{"compound": "monoclinic Mo12Hf6O47Se", "space_group": "Cm", "method": "ML-r²SCAN+rVV10", "density [g/cm³]": 4.76}
{"compound": "cubic AlAgCs2F6", "space_group": "Fm-3m", "method": "ML-r2SCAN", "density [g/cm³]": 5.24}
{"compound": "Sm4EuNi3N", "space_group": "Pmmm", "method": "ML-r2SCAN", "density [g/cm³]": 7.90}
{"compound": "monoclinic NiNa4SeO6", "space_group": "C2", "method": "ML-r²SCAN+U", "density [g/cm³]": 4.18}
{"compound": "monoclinic Cu6Pd2Ge", "space_group": "C2/m", "method": "ML-r2SCAN", "density [g/cm³]": 9.8}
{"compound": "rhombohedral Sc4C2SBr", "space_group": "R-3m", "method": "ML-r2SCAN", "density [g/cm³]": 4.06}
{"compound": "Ni2YTaO6", "space_group": "Fm-3m", "method": "ML-r2SCAN", "density [g/cm³]": 7.11}
{"compound": "monoclinic Sn4ZrPSO", "space_group": "P2/m", "method": "ML-r²SCAN+rVV10", "density [g/cm³]": 5.86}
{"compound": "Sr5Al3Ga9O23", "space_group": "Pnnm", "method": "ML-r²SCAN+rVV10", "density [g/cm³]": 4.81}
{"compound": "monoclinic SbPSe2Br", "space_group": "P2", "method": "ML-r²SCAN+rVV10", "density [g/cm³]": 4.59}
{"compound": "tetragonal K3O3N", "space_group": "I4cm", "method": "ML-r2SCAN", "density [g/cm³]": 2.17}
{"compound": "trigonal W7O26P2", "space_group": "P321", "method": "ML-r²SCAN+U", "density [g/cm³]": 6.03}